Machine-learning estimates, not calculations

wurtzite GaN, Ta on the Ga site paired with a Ga vacancy [-2] by ML-estimated r2SCAN => kinetic barrier to long-range diffusion 2.41 eV
SiC, interstitial Ta in charge state +1, 4H by ML-predicted r2SCAN => migration enthalpy 2.2 eV
GeO2, interstitial C atoms carrying total charge +2, α-quartz by surrogate r2SCAN => migration enthalpy 1.29 eV
AlAs (space group F-43m), interstitial Zr atom, q = +2, zinc-blende by ML-predicted HSE06 => kinetic barrier to long-range diffusion 1.88 eV
HfO2, N_O with a neighbouring V_O with charge +1, monoclinic by estimated r2SCAN => migration energy 2.27 eV
TiO2 (space group I41/amd), Pd migration by the interstitial mechanism, anatase, charge 0 by estimated r2SCAN => migration barrier 0.97 eV
ZnSe, interstitial Ta atoms carrying total charge +1, zinc-blende by ML-predicted HSE06 => long-range migration barrier 1.25 eV
zinc-blende GaAs, Lu_Ga–V_Ga pair with charge -3 by surrogate r2SCAN => migration barrier 2.21 eV
CaF2, -1 state of the Cl_F-V_F pair, fluorite-type by ML-predicted HSE06 => migration barrier 2.86 eV
YF3 (space group Pnma), -2 state of diffusing Ge interstitials, orthorhombic by surrogate r2SCAN => migration barrier 0.94 eV
LaAlO3 (space group R-3c), Au migration by the interstitial mechanism, rhombohedral, charge +1 by estimated r2SCAN => hopping barrier for long-range diffusion 1.16 eV
Hf0.5Zr0.5O2 in hafnia's polar orthorhombic form, with Hf and Zr in alternate (001) planes, Fe interstitial carrying total charge +2 by estimated r2SCAN => migration energy 2.59 eV